# Machine-learning estimates for materials that may not exist

Compound; Space group; System; Functional; Remark; Result
HgV2Se6; C2/m; -; ML-r2SCAN+rVV10; without LO-TO splitting; highest optical phonon frequency at Γ 326 cm⁻¹
Ge/Zn0.3125Mg0.6875S0.8125Te0.1875 on GaAs(110); -; -; ML-HSE06+SOC; this method failed a lab check; valence band discontinuity ΔE_v (positive if higher in Ge) 1.98 eV
Ti6O2V; P-31m; (10-10) surface; ML-DFT (r2SCAN); -; work function Φ 3.32 eV
(001) MnZn2Ge surface; P4/mmm; -; ML-DFT (r2SCAN); -; ΔE_S* (r2SCAN) -1.48 eV
(101) Ti2Al7Fe6Ge5 surface; Pnnm; -; ML-DFT-PBEsol; -; work function Φ 4.46 eV
W(100)/1L Bi2Se3; -; -; ML-r2SCAN+rVV10 with HSE06 band edges; this method failed a lab check; E_c − E_F at the interface -0.48 eV
Mo(110)/1L SnSe; -; -; ML-r2SCAN+rVV10; -; unrelaxed work of adhesion 3.83 J/m^2
(11-1) Li6GePbO7 surface; Pm; -; ML-DFT (r2SCAN); -; VBM depth below vacuum 5.66 eV
P-3m1 Cs2PtC2(10-10) on Pnma Sb2Se3(100); -; -; ML-r2SCAN+rVV10 with HSE06 band edges; -; valence band discontinuity ΔE_v (positive if higher in Cs2PtC2) 1.42 eV
MnFe5Ni6; P2/m; -; ML-DFT (r2SCAN); -; ω_p 5.96 eV
NaLi3Ga8P4N16; Aem2; -; ML-DFT (r2SCAN); -; compression modulus 156 GPa
Ca2NiAlO5; Ima2; -; ML-hybrid DFT (HSE06); -; hole effective mass 0.95 m₀
Ba3InCrO6; R-3c; -; ML-r2SCAN+U and HSE06; -; high-frequency dielectric constant 4.07
(101) SrY2Te4 surface; I-42d; -; ML-r2SCAN+rVV10; -; specific surface energy 0.64 J/m^2
Ca2AlTaO6; P4mm; -; ML-DFT (r2SCAN); -; ε_s 30.6
Al0.63Sc0.37O1.167N0.222 glass; -; -; ML-r2SCAN+rVV10; a learned potential made the glass; density ρ 3.37 g/cc
CsK5Ru2O9; Pnma; -; ML-DFT (r2SCAN); -; hole effective mass 36 m₀
Sr3In2; C2/c; -; ML-DFT (r2SCAN); -; compression modulus 24.4 GPa
(TiO2)0.71(HfO2)0.2(ZrO2)0.09 glass; -; -; ML-r2SCAN+rVV10; a learned potential made the glass; per-atom formation energy -3.43 eV per atom
HfRh3 on CdS(000-1); -; -; ML-DFT (r2SCAN); -; interfacial energy 0.20 J/m^2
Ga2Si2O7; C2/c; neutral O vacancy, O-rich; ML-DFT (r2SCAN); -; formation energy 4.85 eV
Ru(0001)/LiYF4(112) (scheelite type); -; -; ML-r2SCAN+rVV10; this method failed a lab check; work of separation 0.62 J/m^2
Fm-3m TaC(100) on Pm-3m BaSnO3(110); -; -; ML-r2SCAN+rVV10 with HSE06 band edges; this method failed a lab check; E_c − E_F at the interface -0.50 eV
(0001) RbGdTe2 surface; R-3m; from the bulk band edges; ML-r2SCAN+rVV10; -; VBM depth below vacuum 1.75 eV
amorphous Si61Hf39 oxynitride with 52% N; -; -; ML-DFT (r2SCAN); a learned potential made the glass; static relative permittivity 12.1
(104) Tc5Si3 surface; P4/mmm; -; ML-DFT (r2SCAN); -; specific surface energy 2.16 J/m^2
CeAl9Ir5; R3; -; ML-DFT (r2SCAN); -; room-temperature resistivity 50 μΩ-cm
CsAuSe; Cmcm; -; ML-hybrid DFT (HSE06); -; estimated energy gap 2.81 eV
KBe2F5; C2; -; ML-hybrid DFT (HSE06); -; high-frequency dielectric constant 1.86
RbNaBi2Te2S2; P42_12; -; ML-r2SCAN+rVV10; -; estimated energy gap 1.23 eV
Hf5Ge2C3; R-3m; -; ML-DFT-PBEsol; -; room-temperature resistivity 17.3 μΩ-cm
La3TbO6; R-3; -; ML-r2SCAN, quasi-harmonic to first order; -; mean linear thermal expansion coefficient at 300 K from r2SCAN 7.1 ppm/°C